* CsK2BO3 (space group Pmmn): ML-DFT-HSE06 optical permittivity ε_opt 2.53
* MgGe₂MoH₆S₄O₂₂ (space group P-4m2): ML-r2SCAN+U+rVV10 and HSE06 optical permittivity ε_opt 2.70
* InTiON (space group Pmc2₁): ML-DFT-r2SCAN optical permittivity ε_opt 9.2
* CuCd₂AlS₄ (space group Cmce): ML-DFT-HSE06 optical permittivity ε_opt 5.37
* ordered LiIn₀.₅Al₀.₅Te₂ (space group I-4): ML-DFT-r2SCAN r2SCAN high-frequency relative permittivity 5.97
* KNbWO₆ (space group Ima2): ML-DFT-r2SCAN r2SCAN high-frequency relative permittivity 4.40
* Li₂AlGe₇B₆ (space group P-1): ML-DFT-HSE06 optical permittivity ε_opt 11.5
* Pb₂TiPoO₆ (space group R3m): ML-DFT-HSE06 optical permittivity ε_opt 6.07
* BaHgPO4 (space group P2/c): ML-DFT-HSE06 optical permittivity ε_opt 3.20
* BaTb₂S₄ (space group C2/m): ML-DFT-r2SCAN optical permittivity ε_opt 5.25
* Sr₁₂Zr₂Te₃Mo₃O₃₄ (space group P2₁/c): ML-DFT-r2SCAN optical permittivity ε_opt 4.20
* BeAl₄S₇ (space group Cc): ML-DFT-HSE06 optical permittivity ε_opt 4.50
* CdSi(BO3)2 (space group R-3): ML-DFT-HSE06 optical permittivity ε_opt 3.15
* Co₅GaS₈ (space group F-43m): ML-DFT-HSE06 optical permittivity ε_opt 12.7
* PbBrF (space group Pna2₁): ML-DFT-r2SCAN optical permittivity ε_opt 4.50
* Ba₂PaBi₃ (space group C2/m): ML-DFT-r2SCAN optical permittivity ε_opt 14.8